Rough figures, taken from calculations and perturbed at random

| crystal | space group | case | theory | remark | result |
|---|---|---|---|---|---|
| wurtzite GaN | P6₃mc | carbon-oxygen pair (C_N–O_N) | approximate HSE06 | - | binding energy (positive if they attract) (Fermi level at mid-gap) 0.42 eV |
| C-type Y₂O₃ | - | calcium-hydrogen pair (Ca_Y–Hᵢ) | approximate HSE06 | - | binding energy (positive if they attract) (Ca_Y(-1) + H_i(-1) → Ca_Y–H_i(-2)) -0.32 eV |
| low quartz (SiO₂) | - | gallium-phosphorus pair (Ga_Si–P_Si) | approximate HSE06 | - | binding energy (positive if they attract) (between neutral defects) 6.49 eV |
| 4H-SiC | P63mc | P on Si's site next to S on C's site | approximate HSE06 | - | binding energy (positive if they attract) (P_Si(+1) + S_C(+2) → P_Si–S_C(+3)) -1.22 eV |
| cubic Sc₂O₃ | Ia-3 | aluminum-vacancy pair (Al_Sc–Vac_Sc) | approximate HSE06 | - | binding energy (positive if they attract) (between neutral defects) 0.43 eV |
| zincite (ZnO) | - | silicon-silicon pair (Si_Zn–Si_Zn) | approximate HSE06 | Si_Zn–Si_Zn(+4) may not be converged | binding energy (positive if they attract) (Si_Zn(+2) + Si_Zn(+2) → Si_Zn–Si_Zn(+4)) -2.29 eV |
| wurtzite AlN | - | titanium-zinc pair (Ti_Al–Zn_Al) | approximate HSE06 | - | binding energy (positive if they attract) (Ti_Al(0) + Zn_Al(-1) → Ti_Al–Zn_Al(-1)) 0.02 eV |
| HfO₂ | Pca2₁ | scandium-tantalum pair (Sc_Hf–Ta_Hf) | approximate HSE06 | - | binding energy (positive if they attract) (between neutral defects) 4.78 eV |